# Predictions of a model fitted to DFT for materials that may not exist

tetragonal LaOCl (space group P4/nmm, tetragonal), H interstitial defect by an ML model of the study of a defect (r2SCAN+rVV10, against HSE06's band edges) (remark: further charges may be stable) => defect's formation energy in mid-gap, under the growth that favours it 1.36 eV
Ag2SnSe2Te (space group Cmc21), P on Te's site, in the growth that favours it most by ML-r2SCAN+rVV10 with HSE06 band edges (remark: further charges may be stable) => formation energy with Fermi level in mid gap 0.79 eV
Fr2KCuF6 (space group Fm-3m), F on Fr's site, in the growth that favours it most by ML-r2SCAN with HSE06 band edges (remark: further charges may be stable) => formation energy with Fermi level in mid gap 2.70 eV
tetragonal Li₈GeO₃N₂ (space group I4̄m2, tetragonal), N monovacancy, growth conditions giving the lowest defect formation energy by ML-r2SCAN with HSE06 band edges (remark: further charges may be stable) => formation energy with Fermi level in mid gap 1.25 eV
monoclinic RbCeVO₅ (space group C2/c, monoclinic), O monovacancy, growth conditions giving the lowest defect formation energy by ML-r2SCAN with HSE06 band edges (remark: further charges may be stable) => formation energy with Fermi level in mid gap -0.46 eV
hexagonal MoOS (space group P6₃mc, hexagonal), Nb on the Mo site, growth conditions giving the lowest defect formation energy by ML-r2SCAN+rVV10 with HSE06 band edges (remark: further charges may be stable) => formation energy with Fermi level in mid gap -0.01 eV
Mg2Sn2As3P (space group C2), Sb on Sn's site, in the growth that favours it most by ML-r2SCAN+rVV10 with HSE06 band edges (remark: further charges may be stable) => formation energy with Fermi level in mid gap 0.91 eV
tetragonal SrAl₂S₄ (space group I422, tetragonal), I interstitial defect, growth conditions giving the lowest defect formation energy by ML-r2SCAN with HSE06 band edges (remark: further charges may be stable) => formation energy with Fermi level in mid gap 3.06 eV
orthorhombic YF₃ (space group Pnma, orthorhombic), Cu interstitial defect by an ML model of the study of a defect (r2SCAN, against HSE06's band edges) (remark: further charges may be stable) => defect's formation energy in mid-gap, under the growth that favours it 3.51 eV
orthorhombic NaBaNdSi₃O₉ (space group P2₁2₁2₁, orthorhombic), H interstitial defect by an ML model of the study of a defect (r2SCAN, against HSE06's band edges) (remark: further charges may be stable) => defect's formation energy in mid-gap, under the growth that favours it 1.10 eV
hexagonal MgO (space group P6₃mc, hexagonal), H interstitial defect by an ML model of the study of a defect (r2SCAN, against HSE06's band edges, with one trapped carrier's self-interaction removed) (remark: further charges may be stable) => defect's formation energy in mid-gap, under the growth that favours it 1.52 eV
wurtz-stannite Cu₂ZnSiS₄, Cl on the S site, growth conditions giving the lowest defect formation energy by ML-r2SCAN with HSE06 band edges (remark: further charges may be stable) => formation energy with Fermi level in mid gap 1.54 eV